Rough figures, taken from calculations and perturbed at random

Rh, In_Rh–V_Rh complex, fcc by approximate r2SCAN => migration enthalpy (in all three dimensions) 1.33 eV
CoSi2 (space group Fm-3m), Ag on Co moving with a neighbouring V_Co, fluorite-type by approximate r2SCAN => migration barrier (in all three dimensions) 2.31 eV
TiO2, -5 state of substitutional Y on the Ti sublattice diffusing with a Ti vacancy, anatase by approximate r2SCAN (remark: The guest and the vacancy have formal charges of one sign, so they may repel, and be kept together only by the definition) => migration barrier (along [0 1 0]) 1.98 eV
Si3N4, interstitial He with charge 0, β-phase by approximate r2SCAN => rate-limiting migration barrier (along [0 0 1]) 0.02 eV
zinc-blende InP, +1 state of Na on interstitial sites by approximate HSE06 => energy barrier for diffusion (excluding formation) (in all three dimensions) 1.06 eV
La2O3 (space group P-3m1), migration of interstitial arsenic, hexagonal, charge -1 by approximate r2SCAN (remark: The lowest form's or the saddle's largest moves, in the smaller cell and then in HSE06, add up to over 0.8 Å, so HSE06's value is less sure) => kinetic barrier to long-range diffusion (within the (0 0 1) plane) 0.58 eV
β-Ga2O3, +5 state of the interstitial As atom by approximate r2SCAN (remark: r2SCAN's barrier changed by +0.31 eV from the smaller supercell to the larger, so it may not be converged in the cell's size; In r2SCAN a form with the displaced host atom further from the guest, or the host further rearranged, lies up to 0.4 eV below the lowest compact form) => migration enthalpy (along [0 0 1]) 1.27 eV
SiC (space group F-43m), La interstitial carrying total charge +3, 3C by approximate r2SCAN => hopping barrier for long-range diffusion (in all three dimensions) 3.31 eV